1. Cs2KAu3(CN)6 (P1): ML-r2SCAN maximum polar LO phonon wavenumber 2291 1/cm
2. Hf16C3N12O (I4/mcm): ML-r2SCAN-L density of states at the Fermi energy 0.247 per eV per atom
3. Ca2AgSi2 (calcium silver silicide) (C2/m): ML-r2SCAN ρλ along the worst axis 56 ×10⁻¹⁶ Ω m²
4. SrNiCuF6 (strontium nickel copper fluoride) (P312), temperature: 300 K: ML-r2SCAN+U specific-heat-weighted anharmonic phonon linewidth in percent of frequency 3.83